| Compound | Functional | Remark | Formation energy [eV/atom] |
|---|---|---|---|
| Si0.42Ge0.41W0.17O2.17 glass | ML-r2SCAN+rVV10 | a learned potential made the glass | -2.30 |
| Mo0.89Fe0.11 glass | ML-r2SCAN | a learned potential made the glass | 0.35 |
| Ge0.24S0.76 glass | ML-r2SCAN+rVV10 | a learned potential made the glass | -0.18 |
| Bi0.4Si0.32W0.28O2.08 glass | ML-r2SCAN+rVV10 | a learned potential made the glass | -2.21 |
| B-C-Si glass (24 at.% C and 5 at.% Si, balance B, ρ = 2.781 g/cm³) | ML-r2SCAN+rVV10 | a learned potential made the glass | 0.28 |
| Si0.58B0.19Mg0.13Al0.1O1.72 glass | ML-r2SCAN+rVV10 | a learned potential made the glass | -2.90 |
| amorphous Hf87La11Si2 oxide | ML-r2SCAN+rVV10 | a learned potential made the glass | -3.74 |
| Zr0.57La0.22Y0.14Al0.07O1.78 glass | ML-r2SCAN+rVV10 | a learned potential made the glass | -3.71 |